Surrogate-model predictions

With estimated HSE06 hybrid DFT, we obtain for interstitial Cl next to interstitial vanadium (V, which isn't a vacancy) in diamond cubic Si (space group Fd-3m) a pair binding energy (isolated defects minus complex) for Cl_{i}[+1] + vanadium_{i}[0] -> (Cl_{i}-vanadium_{i})[+1] of 1.07 eV.
Calculations on the Li-B pair (Li_{i}–B_{In}) in zinc-blende indium(III) phosphide (space group #216) with surrogate HSE06 hybrid DFT yield a pair binding energy (isolated defects minus complex) for B_{In}[0] + Li_{i}[+1] -> (B_{In}-Li_{i})[+1] of 0.02 eV.
Calculations on the C-Be pair (C_{O}–Be_{Al}) in alpha-aluminum oxide with ML-predicted HSE06 hybrid DFT yield a pair binding energy (isolated defects minus complex) for Be_{Al}[-1] + C_{O}[+2] -> (Be_{Al}-C_{O})[+1] of 2.03 eV.
With surrogate HSE06 hybrid DFT, we obtain for the H-Fe pair (H_{i}–Fe_{Hf}) in hafnia (space group #29) a pair binding energy (isolated defects minus complex) for neutral defects of 4.64 eV.
With estimated HSE06 hybrid DFT, we obtain for Ba on Ga's site next to Mo on Ga's site in beta-Ga2O3 (space group C2/m) a pair binding energy (isolated defects minus complex) for Ba_{Ga}[-1] + Mo_{Ga}[0] -> (Ba_{Ga}-Mo_{Ga})[-1] of 0.07 eV.
Calculations on the Zn-As pair (Zn_{Ge}–As_{Ge}) in diamond-cubic germanium (space group #227) with ML-predicted HSE06 hybrid DFT yield a pair binding energy (isolated defects minus complex) for Fermi level at the valence band maximum of 0.87 eV.
Calculations on the Sr-C pair (Sr_{Ga}–C_{N}) in alpha-gallium(III) nitride with surrogate HSE06 hybrid DFT yield a pair binding energy (isolated defects minus complex) for Fermi level at the conduction band minimum of -1.13 eV.
With ML-estimated HSE06 hybrid DFT, we obtain for Na on Ga's site next to interstitial Be in InGaZnO4 (space group P2/m) (an ordered alloy) a pair binding energy (isolated defects minus complex) for neutral defects of 6.44 eV.
Calculations on the Cu-Mn pair (Cu_{i}–Mn_{Si}) in sinoite (disilicon dinitride oxide) with ML-predicted HSE06 hybrid DFT yield a pair binding energy (isolated defects minus complex) for Mn_{Si}[-1] + Cu_{i}[+1] -> (Mn_{Si}-Cu_{i})[0] of 1.79 eV.
With ML-HSE06 hybrid DFT, we obtain for the S-Bi pair (S_{C}–Bi_{C}) in 4H-silicon carbide (space group #186) a pair binding energy (isolated defects minus complex) for Bi_{C}[-1] + S_{C}[0] -> (Bi_{C}-S_{C})[-1] of 0.38 eV.
Calculations on the Ta-S pair (Ta_{Sn}–S_{O}) in rutile stannic oxide (space group #136) with estimated HSE06 hybrid DFT yield a pair binding energy (isolated defects minus complex) for Fermi level at the valence band maximum of -1.1 eV.
With ML-estimated HSE06 hybrid DFT, we obtain for the H-Zr pair (H_{i}–Zr_{La}) in hexagonal lanthana (space group #164) a pair binding energy (isolated defects minus complex) for Zr_{La}[+1] + H_{i}[+1] -> (Zr_{La}-H_{i})[+2] of 0.4 eV.